Neural-network predictions for possibly hypothetical materials (not calculations).

ML-r²SCAN+rVV10 predicts that Ti₂N(111) (anti-rutile structure) covered by Cu(001) (remark: this method failed a lab check) has a work of separation of 2.9 J m-2.

ML-r²SCAN+rVV10 predicts that LaPO₄(010) (monazite structure) covered by Ba(110) (remark: this method failed a lab check) has a work of separation of 0.7 J m-2.

ML-r²SCAN+rVV10 predicts that BaO-terminated BaZrO₃(001) (cubic perovskite structure) covered by Cd(0001) (remark: this method failed a lab check) has a work of separation of 0.6 J m-2.

ML-r²SCAN+rVV10 gives Sb₂O₃(100) (valentinite structure) covered by RuAl(110) (remark: this method failed a lab check) a work of separation of 0.8 J m-2.

ML-r²SCAN+rVV10 predicts that TiSi₂(010) (C49 structure) covered by W(110) (remark: this method failed a lab check) has a work of separation of 4.5 J m-2.

ML-r²SCAN+rVV10 gives Bi(0001) on MoN(10−11) (δ-MoN structure) (remark: this method failed a lab check) a work of separation of 1.3 J m-2.

ML-r²SCAN+rVV10 gives C(001) (diamond structure) covered by Co(0001) (remark: this method failed a lab check) a work of separation of 3.8 J m-2.

ML-r²SCAN+rVV10 gives CeO₂(110) (fluorite structure) covered by Ag(001) (remark: this method failed a lab check) a work of separation of 0.9 J m-2.

ML-r²SCAN+rVV10 gives W(110) on N-ended Ta2N(0001) (ε-Fe2N structure) (remark: this method failed a lab check) a work of separation of 4.2 J m-2.

ML-r²SCAN+rVV10 gives VC(110) (rock salt structure) covered by RuAl(110) (remark: this method failed a lab check) a work of separation of 4.7 J m-2.

ML-r²SCAN+rVV10 predicts that RhSi(001) (FeSi structure) covered by Mg(0001) (remark: this method failed a lab check) has a work of separation of 2.1 J m-2.

ML-r²SCAN+rVV10 gives La₂SiO₅(1̄01) (X1 oxyorthosilicate structure) covered by Cu(001) (remark: this method failed a lab check) a work of separation of 1.0 J m-2.